Li2MnTeO6 in R3
functional: ML-r2SCAN
formation energy: -1.82 eV/atom

Hf3Zn3O in Fd-3m
functional: ML-r2SCAN
formation energy: -0.99 eV/atom

HfAl2 in Pnma
functional: ML-r²SCAN+rVV10
formation energy: -0.47 eV/atom

Ag2Ta4O11 in C2/m
functional: ML-HSE06
formation energy: -2.46 eV/atom

La3In7Cu35AuO29 in Fmm2
functional: ML-r2SCAN
formation energy: -0.98 eV/atom

Sc5V3Ga4Ni in P-1
functional: ML-r2SCAN
formation energy: -0.46 eV/atom

Sc7NBr12 in R-3
functional: ML-r²SCAN+rVV10
formation energy: -1.83 eV/atom

LiScC in F-43m
functional: ML-r2SCAN
formation energy: -0.25 eV/atom

GeTe2 (germanium ditelluride) in C2/c
functional: ML-r²SCAN+rVV10
formation energy: 0.00 eV/atom

PbSe3 in P21/m
functional: ML-optB86b-vdW
formation energy: -0.17 eV/atom

Li4B2O5 in Pca21
functional: ML-r²SCAN+rVV10
formation energy: -2.48 eV/atom

InRh3Te2S3 in P212121
functional: ML-r²SCAN+rVV10
formation energy: -0.59 eV/atom

RbDy2CuSe4 in P21
functional: ML-r²SCAN+rVV10
formation energy: -1.74 eV/atom

Mg2HgO3 in Pmmn
functional: ML-r²SCAN+rVV10
formation energy: -2.06 eV/atom

In4SnBi4 in I4/m
functional: ML-r²SCAN+rVV10
formation energy: 0.09 eV/atom

Sc24Ga2Pt3Rh9 in Immm
functional: ML-r2SCAN
formation energy: -0.80 eV/atom

CaHf2NbO6 in Amm2
functional: ML-PBEsol
formation energy: -3.13 eV/atom

Y4C2Br5 in Immm
functional: ML-r2SCAN
formation energy: -1.59 eV/atom

MgBa4N5 in C2/m
functional: ML-r2SCAN
formation energy: -0.62 eV/atom

GdCoAl4 in Pmma
functional: ML-r2SCAN
formation energy: -0.49 eV/atom

K5In3F14 in P21/c
functional: ML-r²SCAN+U
formation energy: -2.99 eV/atom

BaPt2In2 in P4/nmm
functional: ML-r2SCAN
formation energy: -0.79 eV/atom

Y2SeTe2 in Immm
functional: ML-HSE06+D3
formation energy: -1.79 eV/atom

Ba14Ti13H2O39 in Pm
functional: ML-r2SCAN
formation energy: -3.29 eV/atom

CsAsOF4 in P21/c
functional: ML-r2SCAN
formation energy: -2.45 eV/atom

Hf2SbAsIr2 in Pmmm
functional: ML-r2SCAN
formation energy: -0.87 eV/atom

LaRh2GaP in P4/nmm
functional: ML-r2SCAN
formation energy: -1.08 eV/atom

Ag2MnSiS4 in I-42m
functional: ML-r2SCAN
formation energy: -0.63 eV/atom

Ca5CuAg3 in P63/mcm
functional: ML-r2SCAN
formation energy: -0.17 eV/atom

MgNi21In6N7 in R-3
functional: ML-r2SCAN
formation energy: -0.13 eV/atom

Ga2GeS in P-4m2
functional: ML-r²SCAN+rVV10
formation energy: -0.36 eV/atom

SrYAgSe3 in Pnma
functional: ML-r2SCAN
formation energy: -1.76 eV/atom